Rough figures, taken from calculations and perturbed at random

Within approximate HSE06, Cl substituting for O directly beside a vacant O site in monoclinic ZrO2 is found to have an energy released by the reaction Cl_O(+1) + v_O(+2) → Cl_O–v_O(+3) of 0.06 eV.
The As_Si substitutional defect in the first coordination shell of B substituting for Si in α-quartz SiO2 was studied in approximate HSE06, where its binding energy with pair and constituents neutral equals 3.92 eV.
Within approximate HSE06, substitutional Zn on the Ga site and an empty Ga lattice site on neighbouring sites in zinc-blende GaAs (remark: Zn_Ga–v_Ga can rearrange into a lower defect) is found to have a -3/-4 ionization level above the VBM of 1.08 eV.
The V_O-H_i pair in α-quartz GeO2 (P3121) was studied in approximate HSE06 (remark: v_O–H_i(+3) may not be converged), where its defect-pair binding energy for v_O(+2) + H_i(+1) → v_O–H_i(+3) equals -0.73 eV.
Within approximate HSE06, the N_O substitutional defect in the first coordination shell of a single O vacancy in rhombohedral LaAlO3 (R-3c) (remark: N_O–v_O(+5) may not be converged) is found to have a +5/+3 ionization level above the VBM of 0.67 eV.
Within approximate HSE06, a Na atom occupying a Zn site paired with a vacant Zn site in zinc-blende ZnS (remark: Na_Zn–v_Zn can rearrange into a lower defect) is found to have a binding energy for Na_Zn(-1) + v_Zn(0) → Na_Zn–v_Zn(-1) of 0.54 eV.
A Si_Hf substitution in monoclinic HfO2 was studied in approximate HSE06 (remark: some electrons of Si_Hf(-2) may be the host's own), where its transition level above valence band (-1/-2) equals 5.47 eV.
Within approximate HSE06, Mg at a site normally held by Ga paired with the Ca_Ga substitutional defect at nearest-neighbour distance in β-Ga2O3 (C2/m) is found to have a thermodynamic -1/-2 level above the valence band of 1.42 eV.
Within approximate HSE06, the Cd_In-Sn_In complex in zinc-blende InP is found to have an energy lowering upon pairing, Cd_In(-1) + Sn_In(+1) → Cd_In–Sn_In(0) of 0.21 eV.
Pt migration by the interstitial mechanism in Y2O3 (Ia-3) (bixbyite, charge 0) was studied in approximate r2SCAN, where its long-range migration barrier (in all three dimensions) equals 1.44 eV.
C on O's site next to Mg on Al's site in α-Al2O3 was studied in approximate HSE06 (remark: the host may rearrange around C_O–Mg_Al(+3); C_O(+4) may not be converged), where its stabilization energy of the pair in C_O(+4) + Mg_Al(-1) → C_O–Mg_Al(+3) equals 2.59 eV.
Within approximate HSE06, the complex formed by a Ge-for-Si substitution and a vanadium-for-Si substitution in 4H-SiC is found to have a binding energy E$_{b}$ (Ge$_{Si}$ (q = 0) + vanadium$_{Si}$ (q = +1) ⇌ (Ge$_{Si}$–vanadium$_{Si}$) (q = +1), energy released on pairing) of -0.15 eV.
The Ca_Ga-V_Ga pair in wurtzite GaN was studied in approximate HSE06 (remark: Ca_Ga–v_Ga(+1) can rearrange into a lower defect; the host may rearrange around Ca_Ga–v_Ga(+1); the host may rearrange around Ca_Ga–v_Ga(0); Ca_Ga–v_Ga can rearrange into a lower defect), where its +1/0 thermodynamic level (from VBM) equals 0.81 eV.
The +1 state of F(i) in ZrSiO4 (zircon-type) was studied in approximate r2SCAN (remark: At the highest saddle the closed shell isn't the lowest electronic state), where its diffusion barrier (along [0 1 0]) equals 1.34 eV.
The Si_Hf substitutional defect adjacent to N substituting for O in hafnon, HfSiO4 was studied in approximate HSE06, where its binding energy of the 0 complex equals 0.63 eV.
Within approximate r2SCAN, Mg migration by the interstitial mechanism in GaP (F-43m) (zinc-blende, charge +2) is found to have a kinetic barrier to long-range diffusion (in all three dimensions) of 1.55 eV.
Within approximate r2SCAN, C migration by the interstitial mechanism in ZnTe (F-43m) (zinc-blende, charge 0) is found to have a migration barrier (in all three dimensions) of 1.02 eV.
S at a site normally held by C immediately neighbouring substitutional Sn on the C site in diamond was studied in approximate HSE06 (remark: S_C–Sn_C(0) has rearranged away from the named sites; the host may rearrange around S_C–Sn_C(0); S_C–Sn_C(0) may not be converged), where its +1/0 thermodynamic level below the CBM equals 1.98 eV.
Ge on La's site next to Y on La's site in A-La2O3 was studied in approximate HSE06 (remark: the host may rearrange around Ge_La–Y_La(-3)), where its binding energy of the -3 complex equals -0.19 eV.
Within approximate HSE06, one C atom in place of a host O atom and F at a site normally held by O on neighbouring sites in Hf0.5Zr0.5O2 in hafnia's polar orthorhombic form, with Hf and Zr in alternate (001) planes is found to have a binding energy of the pair in charge state -2 of 0.4 eV.
Pt in interstitial configuration with charge +2 in wurtzite BeO was studied in approximate HSE06, where its migration barrier (in all three dimensions) equals 0.95 eV.
O on S's site next to interstitial H in tungstenite (WS2) (P63/mmc) was studied in approximate HSE06, where its binding energy for O_S(0) + H_i(+1) → O_S–H_i(+1) equals 0.66 eV.
The Ge interstitial [+2] in wurtzite ZnO was studied in approximate HSE06 (remark: In r2SCAN a form with the displaced host atom further from the guest, or the host further rearranged, lies up to 0.3 eV below the lowest compact form), where its migration energy (within the (0 0 1) plane) equals 0.74 eV.
One Y atom in place of a host Sn atom immediately neighbouring Y at a site normally held by Sn in α-SnO (P4/nmm) was studied in approximate HSE06, where its binding energy (positive if they attract) (Y_Sn(+1) + Y_Sn(+1) → Y_Sn–Y_Sn(+2)) equals 0.19 eV.
The first-neighbour pair formed by Si at a site normally held by N and Ge substituting for Si in β-Si3N4 was studied in approximate HSE06 (remark: Ge_Si–Si_N can rearrange into a lower defect), where its binding energy (positive if they attract) (Ge_Si(0) + Si_N(+2) → Ge_Si–Si_N(+2)) equals 1.79 eV.
Aluminum replacing a scandium atom in cubic Sc2O3 was studied in approximate HSE06, where its 0/-1 level, VBM-referenced equals 5.91 eV.
Within approximate HSE06, a nearest-neighbor pair of antimony in place of one silicon atom and substitutional carbon on the silicon sublattice in diamond cubic Si is found to have a binding energy of the pair in charge state +1 of -0.08 eV.
Within approximate r2SCAN, In(Ti) diffusing via V(Ti) in C54 TiSi2 is found to have a diffusion barrier (along [1 0 1]) of 3.81 eV.
An empty N lattice site immediately neighbouring Ge at a site normally held by Al in wurtzite AlN was studied in approximate HSE06, where its neutral-state association energy equals 2.99 eV.
N on O's site next to a vacancy of O in crystalline InGaZnO4, with Ga and Zn ordered in rows was studied in approximate HSE06 (remark: N_O–v_O(+6) may not be converged; the host may rearrange around N_O–v_O(+4); N_O–v_O(+4) may not be converged), where its +6/+4 charge-state transition energy above the VBM equals 0.62 eV.
A C atom occupying a B site next to a B vacancy in BN (F-43m) was studied in approximate HSE06, where its transition level below conduction band (0/-1) equals 3.62 eV.
Within approximate r2SCAN, H migration by the interstitial mechanism in Al (Fm-3m) (fcc) is found to have a migration energy (in all three dimensions) of 0.14 eV.